Surrogate-model predictions

## P63/mmc Hf(0001) on Fm-3m RbF(100)
estimated r²SCAN+rVV10 results
remark: this method failed a lab check: work of separation
work of separation W_sep: 0.82 J m-2

## Fm-3m NaBr(100) on Pnma SrHfO3(010)
estimated r²SCAN+rVV10 results
work of separation W_sep: 1.06 J m-2